# Estimates from a network trained on simulations for known or invented materials

Calculations on La₂AcPuO₈ [P2/m] with ML-DFT-r2SCAN yield an effective mass of a hole (m*_h) of 2.38 m_0.
Calculations on Be₉Mo₂W₃N₁₄ [P2] with ML-DFT-r2SCAN yield an effective mass of a hole (m*_h) of 1.22 m_0.
With ML-DFT-r2SCAN, we obtain for K2MgBe2Se4 [C2/m] an effective mass of a hole (m*_h) of 0.92 m_0.
Calculations on BiGaO3 [P21] with ML-DFT-r2SCAN yield an effective mass of a hole (m*_h) of 2.84 m_0.
Calculations on Ba5F12 [P21/c] with ML-DFT-r2SCAN yield an effective mass of a hole (m*_h) of 16.8 m_0.
With ML-r²SCAN+rVV10, we obtain for C₁₂H₁₉Cl₃O₃Si₂ [P1̄] an effective mass of a hole (m*_h) of 12.4 m_0.
Calculations on Sr₂AgF₇ [P321] with ML-DFT-r2SCAN yield an effective mass of a hole (m*_h) of 16.5 m_0.
With ML-DFT-r2SCAN, we obtain for Ba₄PF₅ [Immm] an effective mass of a hole (m*_h) of 1.76 m_0.
Calculations on LiVP₂S₆ [P1] with ML-r²SCAN+rVV10 yield an effective mass of a hole (m*_h) of 4.0 m_0.
Calculations on Na₅SiP₃ [P2₁/c] with ML-DFT-r2SCAN yield an effective mass of a hole (m*_h) of 1.96 m_0.
With ML-DFT-r2SCAN, we obtain for CuScS₂ [Pnma] an effective mass of a hole (m*_h) of 0.95 m_0.
With ML-r²SCAN+rVV10, we obtain for Ge₂TeSe₃ [Cm] an effective mass of a hole (m*_h) of 1.13 m_0.
Calculations on C₉H₈AgN₅O₃S₂ [P2₁] with ML-r²SCAN+rVV10 yield an effective mass of a hole (m*_h) of 7.0 m_0.
Calculations on TlYIn₂I₆ [R3] with ML-r²SCAN+rVV10 yield an effective mass of a hole (m*_h) of 1.26 m_0.
Calculations on Cs16Be8SiGe7Te32 [Fddd] with ML-r²SCAN+rVV10 yield an effective mass of a hole (m*_h) of 1.76 m_0.
Calculations on Rb₂MnO₃ [Cmcm] with ML-r²SCAN+U yield an effective mass of a hole (m*_h) of 6.2 m_0.
With ML-r²SCAN+rVV10, we obtain for ZrO(NO3)2 [P21/c] an effective mass of a hole (m*_h) of 13.0 m_0.
With ML-DFT-r2SCAN, we obtain for LaYF₆ [P6̄] an effective mass of a hole (m*_h) of 5.1 m_0.
With ML-DFT-r2SCAN, we obtain for Rb₂Li₂SnO₄ [C2/m] an effective mass of a hole (m*_h) of 4.0 m_0.
Calculations on Mg₃MnS₄ [P4̄3m] with ML-DFT-r2SCAN yield an effective mass of a hole (m*_h) of 3.23 m_0.
Calculations on Sr₄Al₂SiAg₂Se₉ [C2/c] with ML-r²SCAN+rVV10 yield an effective mass of a hole (m*_h) of 1.83 m_0.
With ML-DFT-r2SCAN, we obtain for AgBF₄ (silver(I) tetrafluoroborate) [Pnma] an effective mass of a hole (m*_h) of 16.7 m_0.
Calculations on Sr₁₆Au₇N₈Cl [Aea2] with ML-DFT-r2SCAN yield an effective mass of a hole (m*_h) of 2.66 m_0.
With ML-HSE06 with spin-orbit coupling where it matters, averaged at 300 K, over all directions, we obtain for TiZn₄Po₃P₂S₉ [Pmm2] an avg. m_h* at the HSE06 level of 0.46 m_0.
Calculations on MgZr₃AgBiF₁₂ [P1̄] with ML-DFT-r2SCAN yield an effective mass of a hole (m*_h) of 4.0 m_0.
Calculations on Na₆FeBr₂Cl₆ [P2₁/c] with ML-r²SCAN+U+rVV10 yield an effective mass of a hole (m*_h) of 16.8 m_0.
Calculations on Rb₃In₂As₃ [Cmce] with ML-r²SCAN+rVV10 yield an effective mass of a hole (m*_h) of 1.19 m_0.
With ML-DFT-r2SCAN, we obtain for Ga8GeO14 [Pmc21] an effective mass of a hole (m*_h) of 9.1 m_0.
With ML-r²SCAN+U, we obtain for Rb₉LuFe₂CuO₁₀ [C222₁] an effective mass of a hole (m*_h) of 20.9 m_0.
Calculations on Na₂LiZr₁₂Nb₆Cl₅₇ [P2₁] with ML-r²SCAN+rVV10 yield an effective mass of a hole (m*_h) of 16.6 m_0.
With ML-DFT-r2SCAN, we obtain for CuNa₂VO₆ [P2₁/c] an effective mass of a hole (m*_h) of 7.9 m_0.
Calculations on AgMgF₆ [P1̄] with ML-DFT-r2SCAN yield an effective mass of a hole (m*_h) of 9.2 m_0.